Machine-learning estimates, not calculations

## Pm-3m ScPt3(111) on Fm-3m Au(111)
ML-predicted r2SCAN+rVV10 results
work of separation: 3.26 J/m²